Predictions of a model fitted to DFT.

[ML-r²SCAN+rVV10] C9H14Br5Cu2Bi (P-1): rigidity modulus = 6 GPa
[ML-HSE06 + spin-orbit coupling] In0.1875Al0.8125As0.625Sb0.375/InAs0.8125Sb0.1875 on InP(001) (remark: this method failed a lab check): conduction band step from the first layer to the second layer = -1.1 eV
[ML-r2SCAN] monoclinic CaScHf₃Cu₅ (11-2) (C2/m): workfunction = 3.6 eV
[ML-r2SCAN] orthorhombic Ag₂CdIn₂S₅ (110) (C222₁), from the bulk band edges: ionisation energy = 5.9 eV
[ML-r²SCAN+D3] amorphous silicon-antimony (54 at.% Si and 46 at.% Sb) (remark: a learned potential made the glass): energy of formation per atom = -0.1 eV atom⁻¹
[ML-r²SCAN+rVV10] single-layer WSSe (Se side down) on a Zn(0001) electrode: unrelaxed work of separation W_sep = 0.4 J/m²
[ML-r²SCAN+rVV10 with HSE06 band edges] single-layer GaTe on an IrTe₂ electrode (remark: this method failed a lab check): Schottky barrier Φn = 1.1 eV
[ML-HSE06 + spin-orbit coupling] GaP0.625Sb0.375/In0.5Al0.5P on Ge0.9Sn0.1(001) (remark: this method failed a lab check): conduction band step from the first layer to the second layer = -0.2 eV